Values estimated by a neural network (not calculations)

With ML-DFT-r2SCAN, we obtain for a BaSr3La2Ta2S9O3(10-10) slab in P-6 a VBM depth below vacuum of 5.3 eV.

Calculations on an ErGa2SbRhS7(001) slab in Pnma with ML-DFT-r2SCAN (remark: 4f levels left out) yield a VBM depth below vacuum of 5.4 eV.

Calculations on a monoclinic Nb12WO33(30-1) slab with ML-r2SCAN+rVV10 yield a VBM depth below vacuum of 6.7 eV.

With ML-DFT-r2SCAN, we obtain for a Ba4Bi2O9(101) slab in P21/c a VBM depth below vacuum of 4.2 eV.